Estimates for ideal, clean interfaces

Tl(0001) bonded to TiC(110) was studied in ML-r2SCAN+rVV10 (remark: this method has passed no lab check, and failed one on pairs that react), where its work of separation equals 1.78 J/m².

Nb(110) bonded to Ca-ended CaSnO3(010) was studied in ML-r2SCAN+rVV10 (remark: this method failed a lab check: a work of adhesion's change between two substrates), where its work of separation equals 1.66 J/m².

Within ML-r2SCAN+rVV10, I4/mcm TiSb2(112)/P63/mmc Pm(0001) is found to have a work of separation of 2.44 J/m².

Within ML-r2SCAN+rVV10, R-3m RbSmO2(0001)/P42/mnm SnO2(100) is found to have a work of separation of 0.6 J/m².

Within ML-r2SCAN+rVV10, C2/m CuAl(11-2)/I-42m Cu2HgGeS4(103) (remark: this method failed a lab check: work of separation) is found to have a work of separation of 1.41 J/m².

Within ML-r2SCAN+rVV10, R-3c CaCO3(10-14) on P-62m CaAgAs(10-10) is found to have a work of separation of 0.87 J/m².

Within ML-r2SCAN+rVV10, Fm-3m ThN(100)/Cmcm SrSn(010) is found to have a work of separation of 0.83 J/m².

P-3m1 Mg3Sb2(0001)/R-3c Al2O3(01-12) was studied in ML-r2SCAN+rVV10, where its work of separation equals 1.05 J/m².

Within ML-r2SCAN+rVV10, P6322 Ni3N(0001)/Fm-3m ScB12(111) is found to have a work of separation of 5.53 J/m².

Fm-3m Cu(100)/Fd-3m YPt2(100) was studied in ML-r2SCAN+rVV10, where its work of separation equals 2.94 J/m².

Im-3m W(110)/P4/nmm HfSiS(001) was studied in ML-r2SCAN+rVV10, where its work of separation equals 2.1 J/m².

Within ML-r2SCAN+rVV10, P41212 Ti5Si4(101) on P42/mnm SnO2(100) (remark: this method failed a lab check: work of separation) is found to have a work of separation of 3.44 J/m².

Within ML-r2SCAN+rVV10, I-4 Zr3Te(110) on P63/mmc Ru(10-10) is found to have a work of separation of 5.21 J/m².

Within ML-r2SCAN+rVV10, P-3m1 BaMg2Bi2(0001)/Pmc21 AlGaN2(100) [wurtzite (11-20)] is found to have a work of separation of 1.16 J/m².

TiAl(101) bonded to diamond-type C(001) was studied in ML-r2SCAN+rVV10 (remark: this method failed its lab check), where its work of separation equals 3.94 J/m².

Within ML-r2SCAN+rVV10, Pnnm Pd2B(101)/R-3m NaHF2(01-12) (remark: this method failed a lab check: work of separation) is found to have a work of separation of 0.38 J/m².

Within ML-r2SCAN+rVV10, Fm-3m NaBr(100)/Fd-3m Ge(111) is found to have a work of separation of 0.34 J/m².

Within ML-r2SCAN+rVV10, I-42d CuInS2(103) on Ibam SiS2(100) is found to have a work of separation of 0.28 J/m².

Within ML-r2SCAN+rVV10, P63/mmc Ru(10-10) on P63/mcm Y5Si3(10-10) is found to have a work of separation of 4.37 J/m².

Im-3m W(110)/R-3c InF3(01-12) was studied in ML-r2SCAN+rVV10 (remark: this method failed a lab check: work of separation), where its work of separation equals 1.86 J/m².

Within ML-r2SCAN+rVV10, Fm-3m K2O(111) on R-3m Al4C3(0001) is found to have a work of separation of 0.33 J/m².

I4/mcm TiSb2(110) on Pm-3m FeNi3(111) was studied in ML-r2SCAN+rVV10, where its work of separation equals 2.98 J/m².

Within ML-r2SCAN+rVV10, I41md TaAs(101)/Im-3m V(110) is found to have a work of separation of 4.18 J/m².

Within ML-r2SCAN+rVV10, P4/mmm BaNb4O6(001)/P21/m ZrSe3(001) (remark: this method failed a lab check: work of separation) is found to have a work of separation of 1.04 J/m².